According to ML-r²SCAN0, SrGa2O(BO3)2 (space group Cm) has an enthalpy of formation of -2.59 eV per atom.
At the ML-r²SCAN+U and HSE06 level, TlK2Mn2F7 (space group I4/mmm) shows a clamped-ion dielectric permittivity ε(∞) of 2.39.
At the ML-r²SCAN+rVV10 level, a (2 0 1) slab of V12Li8N4S2 (space group P2_1/c) shows a surface energy per unit area of 1.33 J/m2.
According to ML-HSE06 + SOC, the Ge/Si0.125Ge0.84375Sn0.03125 heterojunction grown on Al0.25Ga0.75As(001) (remark: this method failed a lab check) has a valence band offset Ev(first layer) − Ev(second layer) of 0.04 eV.